Machine-learning estimates, not calculations

Task: estimate the surrogate HSE06 result for a complex of one Cr atom in an interstitial position and Te substituting for O at nearest-neighbour separation in quartz (SiO2) (space group P3221) (remark: shallow levels aren't counted).
Answer: transition level above valence band (+3/+2) 0.01 eV

Q: What does ML-estimated HSE06 give for C on O's site next to W on Hf's site in monoclinic HfO2 (space group P21/c) (remark: shallow levels aren't counted)?
A: The location of ε(-2/-3) above the valence band edge is 5.64 eV.

Q: What does ML-HSE06 give for a complex of the Na_i defect and Nb occupying one Zr site at nearest-neighbour separation in monoclinic ZrO2 (remark: shallow levels aren't counted)?
A: The +2/+1 ionization level above the VBM is 3.57 eV.

Task: estimate the ML-estimated HSE06 result for a complex of one Sn atom in place of a host Al atom and Ta on the Al sublattice at nearest-neighbour separation in α-Al2O3 (remark: shallow levels aren't counted).
Answer: thermodynamic -1/-2 level above the valence band 7.52 eV